Properties predicted by machine learning (not simulated directly).

Cl6CsNaU (#163) was studied in ML-r2SCAN+U shifted to the HSE06 gap, where its threshold energy for direct absorption of 1 per micrometer equals 4.76 eV.
Within ML-r2SCAN shifted to the HSE06 gap, Ag4BrF3 (#4) is found to have a threshold energy for direct absorption of 1 per micrometer of 2.12 eV.
Within ML-r2SCAN shifted to the HSE06 gap, Ag2GaLaF8 (Pmmm) is found to have a threshold energy for direct absorption of 1 per micrometer of 5.17 eV.
Al2Cl6I2Ra (#13) was studied in ML-r2SCAN+rVV10 shifted to the HSE06 gap, where its threshold energy for direct absorption of 1 per micrometer equals 5.64 eV.
SbSe2Tl (#166) was studied in ML-r2SCAN+rVV10 shifted to the HSE06 gap, where its threshold energy for direct absorption of 1 per micrometer equals 0.77 eV.
Within ML-r2SCAN+U shifted to the HSE06 gap, Al7Cu4O16Tm (#10) is found to have a threshold energy for direct absorption of 1 per micrometer of 3.73 eV.
Within ML-r2SCAN+rVV10 shifted to the HSE06 gap, AsClHg3Se4 (#12) is found to have a threshold energy for direct absorption of 1 per micrometer of 2.15 eV.
FeHgLaMgO6 (#7) was studied in ML-r2SCAN+U shifted to the HSE06 gap, where its threshold energy for direct absorption of 1 per micrometer equals 1.86 eV.
Within ML-r2SCAN shifted to the HSE06 gap, Cd2GeSb4Si (#82) is found to have a threshold energy for direct absorption of 1 per micrometer of 0.72 eV.
Rb2SeS (P3c1) was studied in ML-r2SCAN shifted to the HSE06 gap, where its threshold energy for direct absorption of 1 per micrometer equals 2.70 eV.
Within ML-r2SCAN shifted to the HSE06 gap + SOC, Ca2CoI6 (#166) is found to have a threshold energy for direct absorption of 1 per micrometer of 2.73 eV.
Within ML-r2SCAN shifted to the HSE06 gap + SOC, In4Nb2O11 (Cm) is found to have a threshold energy for direct absorption of 1 per micrometer of 3.85 eV.
Within ML-r2SCAN+rVV10 shifted to the HSE06 gap, C4H14N2O6Al2Zn2 (#14) is found to have a threshold energy for direct absorption of 1 per micrometer of 6.57 eV.
HInLi2O8P2 (#4) was studied in ML-r2SCAN shifted to the HSE06 gap, where its threshold energy for direct absorption of 1 per micrometer equals 6.81 eV.
Al(NO3)2F (R-3) was studied in ML-r2SCAN+rVV10 shifted to the HSE06 gap, where its threshold energy for direct absorption of 1 per micrometer equals 5.74 eV.
Within ML-r2SCAN+rVV10 shifted to the HSE06 gap, Ag2Sr2Te6U (#12) is found to have a threshold energy for direct absorption of 1 per micrometer of 0.94 eV.